Estimated by a model fitted to DFT

With surrogate hybrid DFT (HSE06), we obtain for Re on C's site next to Se on Si's site in 4H-SiC (P63mc) a binding energy (Fermi energy at the conduction band edge, energy cost of separating the pair) of 1.87 eV.